# Output of a DFT surrogate for possibly hypothetical materials (not calculations)

With ML-DFT-r2SCAN, we obtain for hexagonal NiS$_8$Te$_4$(10$\bar{1}$0) [No. 194] a work function Φ of 5.17 eV. Calculations on monoclinic C$_9$H$_{16}$O$_5$Si$_2$(10$\bar{1}$) [No. 15] with ML-r²SCAN+rVV10 yield a specific surface energy of 0.14 J/m^2. With ML-DFT-r2SCAN, we obtain for the (001) surface of ZnGa2Al3 [P-1] a work function Φ of 4.24 eV. Calculations on Sr3Ca3Ru2O10 [P63mc] with ML-r²SCAN+rVV10 yield a hole effective mass m$_h$* of 4.9 m0. With ML-r²SCAN+rVV10, we obtain for I41/amd MoB(001) on Pm-3m ZrRh3(100) (remark: this method failed a lab check) an interface separation energy of 5.06 J/m^2. With ML-DFT-r2SCAN, we obtain for orthorhombic AlGe$_2$O$_{12}$TaZr$_2$(010) [No. 35] an E$_{vac}$ − E$_{VBM}$ of 7.65 eV. With ML-DFT-r2SCAN, we obtain for tetragonal EuGe$_2$Ru$_2$ [No. 139] a predicted energy gap of 0.00 eV. Calculations on CsLuMo2O8 [P21/c] with ML-DFT-HSE06 yield a predicted energy gap of 5.14 eV. Calculations on tetragonal Ba$_2$Mg$_5$Rh$_3$ [No. 115] with ML-DFT-r2SCAN yield a formation energy of -0.27 eV atom⁻¹. Calculations on the Al(111)/Y$_2$Si$_2$O$_7$(111) interface with ML-r²SCAN+rVV10 (remark: this method failed a lab check) yield a work of interfacial separation per unit area of 0.83 J/m^2. With ML-r²SCAN+rVV10 with HSE06 band edges, we obtain for the Cu(001)/PbWO$_4$(001) interface an n-SBH of 1.27 eV. Calculations on AcBiOTe2 [P4/nmm] with ML-DFT-r2SCAN yield a predicted energy gap of 0.78 eV.